Crystal & Theory & Remark & Result \\
\hline
a-Co-B-Si (16 at.% B and 12 at.% Si, balance Co) & ML-r²SCAN & a learned potential made the glass & formation energy per atom (E$_{form}$) -0.05 eV atom⁻¹ \\
Hf$_3$Rh$_5$ contact to GaN(000-1) & ML-r2SCAN with HSE06 band edges & this method failed a lab check & Φ$_{Bn}$ 1.06 eV \\